compound  theory  remark  barrier height ΦBn [eV]
Be5Au in contact with silicon(001)  ML-r²SCAN with HSE06 band edges  this method failed a lab check  0.58